Crystal  Space group  Case  Method  Defect formation enthalpy ΔHf [eV]
cubic ScIr  #221  V_{Ir}× defect, Ir-rich growth conditions  ML-r2SCAN  2.1
In8As7N  F-43m  neutral As vacancy, As-rich  ML-r2SCAN  1.5
hexagonal BaCa₂Y₆O₁₂  #174  V_{Ca}× defect, Ca-rich growth conditions  ML-r2SCAN  8.5
monoclinic SrCuAsSe₃  #11  V_{Se}× defect, Se-rich growth conditions  ML-r2SCAN  1.6
orthorhombic NaLiSr₄BiPS₂  #59  V_{S}× defect, S-rich growth conditions  ML-r2SCAN+rVV10  5.4
tetragonal Pt₈Al  #139  V_{Pt}× defect, Pt-rich growth conditions  ML-r2SCAN  0.7
cubic Cr₉Al₄Sn₁₂  #216  V_{Cr}× defect, Cr-rich growth conditions  ML-r2SCAN  0.2
tetragonal Fe₃Zn  #139  V_{Fe}× defect, Fe-rich growth conditions  ML-r2SCAN  1.4
rhombohedral Mg₃SbN  #166  V_{N}× defect, N-rich growth conditions  ML-r2SCAN  3.7
tetragonal CaScCuAu₃  #140  V_{Au}× defect, Au-rich growth conditions  ML-r2SCAN  1.4
cubic Na₆TlI₈  #225  V_{I}× defect, I-rich growth conditions  ML-r2SCAN+rVV10  1.0
orthorhombic CaGd₃Ta₂Ni₄Hg₅  #69  V_{Ta}× defect, Ta-rich growth conditions  ML-r2SCAN  1.8
tetragonal Sc₂Ga₅Bi₂MoPd₁₆  #123  V_{Ga}× defect, Ga-rich growth conditions  ML-r2SCAN  2.1
rhombohedral KSr₃Ir₆O₁₉  #146  V_{K}× defect, K-rich growth conditions  ML-r2SCAN  4.4
tetragonal Sb₈O  #139  V_{O}× defect, O-rich growth conditions  ML-r2SCAN  2.2
BaPtSi3O9  Ama2  neutral O vacancy, O-rich  ML-r2SCAN  3.2